Machine-learning estimates, not calculations

Compound; Case; Functional; Remark; Result
α-quartz SiO2; F interstitial adjacent to the Sc-on-Si substitution; estimated HSE06; shallow levels aren't counted; transition level above valence band (0/-1) 2.11 eV
3C-SiC; nearest-neighbor pair of a S_C substitution and B in place of one Si atom; ML-estimated HSE06; -; equilibrium binding energy at the conduction band's bottom 2.1 eV
HfO2; Ag(i) in the +2 charge state, polar orthorhombic; surrogate r2SCAN; -; migration barrier 1.67 eV
α-Al2O3; 1NN complex of an extra Li atom between lattice sites with the B_Al substitutional defect; ML-HSE06; -; binding energy at E_F = mid-gap 0.58 eV